Rough figures, taken from calculations and perturbed at random

Crystal & Symmetry & System & Method & Remark & Result \\
\hline
Al2O3 & - & diffusing Mn interstitials in charge state 0, θ-phase, unpaired electrons: 3 & approximate HSE06 & - & energy barrier for diffusion (excluding formation) (along [0 1 0]) 0.11 eV \\
bixbyite Y2O3 & - & O monovacancy immediately neighbouring substitutional Hf on the Y site & approximate HSE06 & - & neutral binding energy 0.05 eV \\
wurtzite AlN & - & complex of silicon in place of one aluminum atom and the nitrogen vacancy & approximate HSE06 & - & fixed-charge binding energy (q = -3) 2.6 eV \\
HfO2 & Pca21 & O vacancy & approximate HSE06 & - & +1/0 ionization level above the VBM 3.83 eV \\
bixbyite In2O3 & Ia-3 & Si at an In site next to a vacancy on the O site & approximate HSE06 & - & binding energy of the complex formed via Si_In(+1) + v_O(+2) → Si_In–v_O(+3) 0.88 eV \\
zinc-blende GaP & F-43m & nearest-neighbour pair of the P vacancy and Te substituting for P & approximate HSE06 & Te_P–v_P can rearrange into a lower defect; v_P can rearrange into a lower defect & defect-pair binding energy for Te_P(+1) + v_P(+1) → Te_P–v_P(+2) 0 eV \\
Cu2O & Pn-3m & K migration by the interstitial mechanism, cuprite, charge +1 & approximate r2SCAN & - & energy barrier for diffusion (excluding formation) (in all three dimensions) 0.43 eV \\
β-Ga2O3 & - & Sn at a Ga site next to interstitial H & approximate HSE06 & - & binding energy with pair and constituents neutral 0 eV \\
bulk 2H-WSe2 & - & P_Se-P_Se complex & approximate HSE06 & P_Se–P_Se(0) has its parts in two layers & charge-conserving binding energy for P_Se(0) + P_Se(0) → P_Se–P_Se(0) 0.51 eV \\
bcc W & - & Pt(W) diffusing via V(W) & approximate r2SCAN & - & migration enthalpy (in all three dimensions) 1.64 eV \\
4H-SiC & - & one Sc atom in place of a host Si atom paired with interstitial O at nearest-neighbour distance & approximate HSE06 & - & thermodynamic charge transition level (0/-1) from the valence band 1.25 eV \\
wurtzite ZnO & - & nearest-neighbour pair of a single Si atom replacing Zn and one Li atom in place of a host Zn atom & approximate HSE06 & a level of Li_Zn(0) may be missing; Li_Zn probably holds its hole too weakly here & binding energy for E_F pinned at the valence band's top 1.44 eV \\
β-Si3N4 & - & nearest-neighbour configuration of substitutional B on the Si site and a single Al atom replacing Si & approximate HSE06 & - & (0/-1) level measured from the valence band maximum 1.12 eV \\
HfSiO4 & I41/amd & B on the Si sublattice as a nearest neighbour of one La atom in place of a host Hf atom & approximate HSE06 & - & -1/-2 charge-state transition energy above the VBM 1.67 eV \\
wurtzite GaN & P63mc & Zn on Ga's site next to a vacancy of Ga & approximate HSE06 & Zn_Ga–v_Ga(+1) can rearrange into a lower defect; the host may rearrange around Zn_Ga–v_Ga(+1); Zn_Ga–v_Ga(0) can rearrange into a lower defect; the host may rearrange around Zn_Ga–v_Ga(0); Zn_Ga–v_Ga can rearrange into a lower defect & +1/0 thermodynamic level (from VBM) 0.81 eV \\
zinc-blende SiGe & F-43m & As_Si-As_Si pair, an ordered alloy & approximate HSE06 & As_Si–As_Si(+2) can rearrange into a lower defect; As_Si–As_Si can rearrange into a lower defect & +2/+1 level relative to the VBM 1.19 eV \\